TiTa5C3 (C2/m), (11-2) slab | ML-r²SCAN | adsorption energy of H by r2SCAN -1.4 eV
LaNi9B2 (I41/amd), (210) surface | an ML model of the study of adsorption in HSE06+D4 (starting from r2SCAN's structures) | adsorption energy of HCOO by HSE06+D4 -2.9 eV
BaSrCa3 (Cmcm), (112) slab | ML-r²SCAN | adsorption energy of F by r2SCAN -3.2 eV
TaRuGe2 (Cm), (010) slab | an ML model of the study of adsorption in HSE06 (starting from r2SCAN's structures) | adsorption energy of CO by HSE06 -1.9 eV
TiMnRuGe (I-4m2), (116) slab | an ML model of the study of adsorption in HSE06 (starting from r2SCAN's structures) | adsorption energy of Cl by HSE06 -2.0 eV
NiRhBO5 (P-1), (011) slab | ML-RPBE | adsorption energy of H by RPBE -1.6 eV
LaHf2Sb3 (P-3m1), (10-12) surface | ML-RPBE | adsorption energy of H by RPBE -0.3 eV
AlY2Pd5 (I4/mmm), (100) slab | an ML model of the study of adsorption in HSE06 (starting from r2SCAN's structures) | adsorption energy of F by HSE06 -2.2 eV
B3Se (Pm-3n), (110) surface | an ML model of the study of adsorption in HSE06 (starting from r2SCAN's structures) | adsorption energy of O by HSE06 -0.2 eV
CsNbSiAu (Imm2), (100) surface | an ML model of the study of adsorption in HSE06+D4 (starting from r2SCAN's structures) | adsorption energy of H by HSE06+D4 -0.4 eV
BaRe2P2 (I4/mmm), (112) surface | an ML model of the study of adsorption in HSE06+D4 (starting from r2SCAN's structures) | adsorption energy of OH by HSE06+D4 -1.4 eV
Ti5Sn2C3 (R-3m), (0001) slab | ML-r²SCAN | adsorption energy of H by r2SCAN -1.5 eV